Estimates, from a fitted model

Columns: ML-estimated bandgap [electron volts]; ML-estimated heat of formation [eV atom⁻¹]
BaCs2O11Ta2 | 4.01 -2.18
Ba2GeSe2S2 | 2.67 -1.66
potassium sodium zinc selenide K1.9Na0.1ZnSe2 | 3.17 -1.23
rubidium dysprosium zinc sulfide RbDyZnS3 | 3.27 -1.76
Mn2PCl | 1.98 -0.87
Cs2LiBiBr5.82I0.18 | 2.66 -1.48
VMnOF | 1.85 -2.27
RbY3P2S10 | 2.97 -1.51